Machine-learning estimates, not calculations

We ran surrogate HSE06 on a complex of Re on the Hf site and substitutional Si on the Hf sublattice in monoclinic HfO2 (P21/c) (remark: shallow levels aren't counted) and found that its transition level above valence band (+1/0) is 3.86 eV.